Compound	Symmetry	Functional	Result
Lu$_4$Mn$_3$WO$_{12}$	#194	ML-r2SCAN+U	E(lowest non-FM order) − E(FM) -51 meV per magnetic atom
Sr$_4$Te$_4$PtC$_3$O$_{24}$	#149	ML-r2SCAN	electron polaron effective mass 8.5 m_0
Sr$_3$Ca$_4$CuP$_2$O$_{13}$	#143	ML-r2SCAN	Debye temp. (from avg. phonon frequency) 712 K
Nb$_3$Ge(110)/PtCoO$_2$(01$\bar{1}$2)	-	ML-r2SCAN+rVV10	work function difference (film minus the substrate) -1.41 eV
Zn4B6O12Se	I-43m	ML-r2SCAN	max. longitudinal piezo coefficient e 0.05 C/m2
Sc$_9$Al$_3$Sn$_{12}$Ir$_4$	#63	ML-r2SCAN	C$_{11}$ 163 GPa
BaAuO2	C2/m	ML-r2SCAN	first-order pressure coefficient of the electronic gap -2 meV/GPa
Sr2LaScCu2Se3S3	P1	ML-r2SCAN+rVV10 and r2SCAN	highest infrared intensity among the vibrational modes 689 km/mol